formula  symmetry  theory  result
Zr15Cu12Ge8Te20  No. 4  ML-r²SCAN + SOC  r2SCAN-calculated gap including spin-orbit effects 0.1 eV
Bi2FeO4  P42/mbc  ML-r2SCAN meta-GGA  crystal binding energy relative to isolated atoms 4.2 eV atom⁻¹